Machine-learning estimates, not calculations

Carbon-vacancy-assisted migration of carbon-site yttrium in 4H-silicon carbide (P63mc, #186) (3+ charge state) was studied in ML-r2SCAN, where its migration barrier equals 5.17 eV.

Nitrogen-vacancy-assisted migration of nitrogen-site bismuth in titanium nitride was studied in estimated r2SCAN, where its migration barrier equals 3.88 eV.

K migration by the vacancy mechanism in CaF2 (Fm-3m) (fluorite-type, on Ca's site, paired with a vacancy of Ca, charge -3) was studied in ML-predicted r2SCAN, where its migration barrier equals 2.29 eV.

C_i diffusion in cadmium telluride (2- charge state) was studied in ML-estimated HSE06, where its migration barrier equals 1.01 eV.

Re migration by the interstitial mechanism in MoS2 (P63/mmc) (bulk 2H, charge +2) was studied in ML-r2SCAN, where its migration barrier equals 1.42 eV.

Magnesium-vacancy-assisted migration of magnesium-site germanium in magnesium oxide (2- charge state) was studied in estimated r2SCAN, where its migration barrier equals 2.22 eV.

Cr_i diffusion in hexagonal boron nitride (P63/mmc, #194) (1+ charge state) was studied in estimated r2SCAN, where its migration barrier equals 0.3 eV.

Within ML-estimated r2SCAN, B_i diffusion in zinc oxide (1- charge state) is found to have a migration barrier of 1.3 eV.